# ML estimates for possibly hypothetical materials (not calculations)

intermetallic Tl$_{4}$ZrBi$_{3}$ [I4/mmm]
functional: ML-r²SCAN
predicted VBM–CBM gap: 0.00 eV

Cu$_{2}$SnGeS$_{6}$ [C2/c]
functional: ML-r²SCAN+rVV10
predicted VBM–CBM gap: 0.12 eV

Ca2Zn6Al [P-3m1]
functional: ML-r²SCAN
predicted VBM–CBM gap: 0.00 eV

intermetallic HfRh$_{5}$In$_{4}$ [P4/mmm]
functional: ML-r²SCAN
predicted VBM–CBM gap: 0.00 eV

Hf$_{4}$Th$_{8}$Si$_{3}$Bi$_{9}$ [P4/mmm]
functional: ML-r²SCAN+rVV10
predicted VBM–CBM gap: 0.00 eV

intermetallic HfBi$_{2}$ [Fmmm]
functional: ML-r²SCAN+rVV10
predicted VBM–CBM gap: 0.00 eV

intermetallic WNi$_{9}$Ga$_{2}$ [P4/mmm]
functional: ML-r²SCAN
predicted VBM–CBM gap: 0.00 eV

Au$_{8}$In$_{2}$Ge (gold indium germanide) [Immm]
functional: ML-r²SCAN
predicted VBM–CBM gap: 0.00 eV

LaZrTa$_{3}$O$_{11}$ (lanthanum zirconium tantalum oxide) [P2$_{1}$]
functional: ML-r²SCAN
predicted VBM–CBM gap: 3.88 eV

Sc$_{3}$RuC$_{4}$ (scandium ruthenium carbide) [Immm]
functional: ML-r²SCAN
predicted VBM–CBM gap: 0.00 eV

H$_{18}$C$_{10}$N$_{9}$O$_{9}$ [P$\bar{1}$]
functional: ML-r²SCAN+rVV10
predicted VBM–CBM gap: 2.28 eV

Sr$_{3}$YFeCo$_{3}$Ge$_{12}$ [P$\bar{6}$m2]
functional: ML-r²SCAN
predicted VBM–CBM gap: 0.00 eV

CsAlSn$_{4}$S$_{10}$ (cesium aluminum tin sulfide) [P$\bar{1}$]
functional: ML-r²SCAN
predicted VBM–CBM gap: 1.83 eV

Nb$_{6}$RhP$_{2}$ (niobium rhodium phosphide) [P$\bar{6}$2m]
functional: ML-r²SCAN
predicted VBM–CBM gap: 0.00 eV

LiMg$_{14}$AlO$_{16}$ (lithium magnesium aluminum oxide) [P4/mmm]
functional: ML-r²SCAN
predicted VBM–CBM gap: 5.69 eV

Ti$_{4}$AuFeC$_{2}$ (titanium gold iron carbide) [P$\bar{6}$m2]
functional: ML-r²SCAN
predicted VBM–CBM gap: 0.00 eV